Estimates, from a fitted model

For each compound: ML-estimated band gap [electron volts]; ML-estimated energy of formation [eV per atom]; ML-estimated Young's modulus E [gigapascals]; ML-estimated bulk modulus B [GPa]
BaHgGeS4: 3.12 -1.04 43.3 33.8
CdSe₀.₆₂S₀.₃₈: 1.91 -0.75 46.2 56
W₃Ni₂O₈: 1.86 -1.75 177 186
Zn₀.₈Al₀.₂O: 3.83 -2.19 133 144
Os₂Fe₃Li₃K₆Cl₂₆: 1.78 -1.50 20.6 17.2
Li₀.₂GaTl₁.₈InSe₄: 1.72 -0.63 36.4 26.5
Ga₂Na₂SiS₆: 3.64 -1.11 38.1 29.2
RbAg₂Cu₀.₁₅P₂.₈₅S₆: 2.37 -0.46 27.9 22.7
Mn₂SnN₂: 0.88 -0.32 155 102
InZnO₃: 2.99 -1.77 155 169
AgTbCs₂Br₆: 3.96 -1.89 23.7 21.2
Zn₂PN₂Cl₃: 4.91 -0.93 42.7 33.0
K₂GeP₂: 1.75 -0.49 28.4 23.0
Ge₀.₃₈Sn₀.₆₂Sb₂Te₄: 0.37 -0.19 47.7 33.6
C₄H₄BrF₀.₉₅O₀.₀₅: 2.68 -0.21 10.1 8.8
monoclinic Ba₂Sb₂S₃O₂ (P2₁/c): 2.44 -1.73 48.3 33.0
Hg₃ErLi₃Sb₄: 0.10 -0.45 55 46.4
Zn₀.₂Cu₁.₇₂O₀.₇₈N₀.₃: 1.62 -0.41 73 115
AgAlMg₂Te₄: 2.45 -0.73 39.7 41.9
PtCu₃K₂Br₁₀: 1.56 -0.85 17.7 13.5
Zr₂AlAgS₂O₄: 3.03 -2.63 133 111
SnInCsTe₄: 1.29 -0.57 21.2 13.7
LaRb₂Cl₅: 6.74 -2.53 24.7 20.1
NdRbSiTe₄: 1.57 -1.01 25.5 18.6
CaHo2S4: 2.87 -2.37 83 71
Ba₀.₂Sr₀.₈AgP: 1.10 -0.80 93 58
InYSr₂Te₅: 1.42 -1.42 43.6 33.0
CsYC2O6: 5.97 -2.39 54 46.4
NaScTe₄O₁₀: 3.98 -1.71 58 37.8
Eu₀.₉₄Ba₀.₀₆S: 1.74 -2.46 85 58
Zn0.98Co0.02S (P63mc): 3.64 -1.04 85 78
monoclinic Mn₂Sb₂O₆.₃Te₀.₇ (C2/m): 2.54 -1.64 71 61